An In-on-Cu antisite in copper indium sulfide (#62) (under the most favorable growth conditions for the defect) was studied in ML-r2SCAN+rVV10 with HSE06 band edges (remark: further charges may be stable), where its formation energy with Fermi level at valence band top (charge -1) equals 3.44 eV. Within ML-r2SCAN with HSE06 band edges, a Si-on-B substitution in B2 Cs1 Nb1 O6 (#31) (under the most favorable growth conditions for the defect) (remark: further charges may be stable) is found to have a formation energy with Fermi level at valence band top (charge -1) of 6.02 eV. The H interstitial in Cu2 Mg1 S2 Se2 Si1 (#42) (under the most favorable growth conditions for the defect) was studied in ML-r2SCAN with HSE06 band edges (remark: further charges may be stable), where its formation energy with Fermi level at valence band top (charge -1) equals 3.02 eV. A Mg-on-Cu substitution in Bi1 Cu2 La1 O2 Se2 (#99) (under the most favorable growth conditions for the defect) was studied in ML-r2SCAN with HSE06 band edges (remark: further charges may be stable), where its formation energy with Fermi level at valence band top (charge -1) equals 4.22 eV. A Zn-on-Mn substitution in manganese chromite (#227) (under the most favorable growth conditions for the defect) was studied in ML-r2SCAN with HSE06 band edges (remark: further charges may be stable), where its formation energy with Fermi level at valence band top (charge -1) equals 4.28 eV. A Si-on-Al substitution in copper aluminum disulfide (#122) (under the most favorable growth conditions for the defect) was studied in ML-r2SCAN with HSE06 band edges (remark: further charges may be stable), where its formation energy with Fermi level at valence band top (charge -1) equals 4.05 eV. Within ML-r2SCAN+rVV10 with HSE06 band edges, interstitial N in Ge3 La3 N9 Y2 (#13) (under the most favorable growth conditions for the defect) (remark: further charges may be stable) is found to have a formation energy with Fermi level at valence band top (charge -1) of 4.69 eV. An O-on-Zn antisite in cadmium zinc oxide (Cd4ZnO5) (#160) (under the most favorable growth conditions for the defect) was studied in ML-r2SCAN with HSE06 band edges (remark: further charges may be stable), where its formation energy with Fermi level at valence band top (charge -1) equals 4.58 eV.